Surrogate-model predictions

crystal & method & remark & work of separation [J/m²] \\
\hline
Ca$_2$Si(001)/Ho$_2$O$_2$Se(01$\bar{1}$1) interface & surrogate r2SCAN+rVV10 & - & 1.07 \\
P-3m1 SrMg2As2(0001) on Fm-3m SnTe(100) & surrogate r2SCAN+rVV10 & - & 0.57 \\
GaP(111)B/cubic ZnS(111)A interface & surrogate r2SCAN+rVV10 & - & 2.26 \\
Sc(0001) on N-ended TaN(10−12) (tungsten carbide structure) & surrogate r2SCAN+rVV10 & this method has passed no lab check, and failed one on pairs that react & 4.18 \\
NbIr$_3$(100)/Rh(110) interface & surrogate r2SCAN+rVV10 & - & 5.39 \\
VTc(110)/GaF$_3$(01$\bar{1}$2) interface & surrogate r2SCAN+rVV10 & this method failed a lab check: work of separation & 1.31 \\
TiC(100)/PdAs$_2$(100) interface & surrogate r2SCAN+rVV10 & - & 1.61 \\
ZrGeTe$_4$(010)/Cu$_3$NbS$_4$(110) interface & surrogate r2SCAN+rVV10 & - & 0.44 \\
Cu$_2$GeTe$_3$(010)/NiAs(10$\bar{1}$1) interface & surrogate r2SCAN+rVV10 & - & 1.01 \\
RuAl$_2$(111)/K$_2$O(110) interface & surrogate r2SCAN+rVV10 & - & 1.34 \\
P63/mmc Lu(0001) on Fd-3m YIr2(110) & surrogate r2SCAN+rVV10 & - & 4.37 \\
interface between Cr(110) and VSi$_2$(11$\bar{2}$1) & surrogate r2SCAN+rVV10 & this method has passed no lab check, and failed one on pairs that react & 4.19 \\
Pnnm Pd2B(010) on P63/mcm Hf5Ge3(10-10) & surrogate r2SCAN+rVV10 & - & 4.05 \\
SiO$_2$(101) (P4$_1$2$_1$2)/IrF$_3$(0001) interface & surrogate r2SCAN+rVV10 & - & 1.51 \\
AlN(10$\bar{1}$0)/Nd$_2$O$_2$Se(01$\bar{1}$1) interface & surrogate r2SCAN+rVV10 & - & 1.39 \\
P-6m2 MoP(10-10) on I4/mmm Bi2O2Se(112) & surrogate r2SCAN+rVV10 & this method failed a lab check: work of separation & 0.61 \\
cubic CsPbBr$_3$(100)/CsPbCl$_3$(110) interface & surrogate r2SCAN+rVV10 & - & 0.3 \\
Pm-3m TbMg(110) on 4H SiC(10-10) & surrogate r2SCAN+rVV10 & this method failed a lab check: work of separation & 3.21 \\
TbMg(110)/Ti$_5$Al$_2$C$_3$(0001) interface & surrogate r2SCAN+rVV10 & - & 2.69 \\
hexagonal La(0001)/Ca(111) interface & surrogate r2SCAN+rVV10 & - & 1.29 \\
LaZn(100)/SrO$_2$(001) interface & surrogate r2SCAN+rVV10 & this method failed a lab check: work of separation & 6.83 \\
rhombohedral Ga$_2$O$_3$(0001)/Rb$_2$P$_3$(001) interface & surrogate r2SCAN+rVV10 & - & 0.74 \\
LiPd(10$\bar{1}$1)/LaPt$_2$(111) interface & surrogate r2SCAN+rVV10 & - & 2.69 \\
ThNi$_2$(10$\bar{1}$0)/PtSn$_2$(111) interface & surrogate r2SCAN+rVV10 & - & 2.82 \\
LaH$_2$(110)/Pt$_2$Si(100) interface & surrogate r2SCAN+rVV10 & - & 1.96 \\
P63/mcm Ti5Si3(10-11) on P63mc MgTe(11-20) & surrogate r2SCAN+rVV10 & this method failed a lab check: work of separation & 1.39 \\
TiC(100)/RbN$_3$(001) interface & surrogate r2SCAN+rVV10 & this method failed a lab check: work of separation & 1.12 \\
C2/m Ni3Sn4(001) on Fm-3m PbSe(111) & surrogate r2SCAN+rVV10 & this method failed a lab check: work of separation & 0.65 \\
Ag(100)/YbSi$_2$(11$\bar{2}$0) interface & surrogate r2SCAN+rVV10 & - & 1.64 \\
SrH$_2$(001)/Cu$_2$CdSiSe$_4$(010) interface & surrogate r2SCAN+rVV10 & - & 0.97 \\
Ag(110)/LiPd(10$\bar{1}$0) interface & surrogate r2SCAN+rVV10 & - & 2.91 \\
Im-3m Li(110) on P63/mmc BaAgSb(10-10) & surrogate r2SCAN+rVV10 & this method failed a lab check: work of separation & 0.8 \\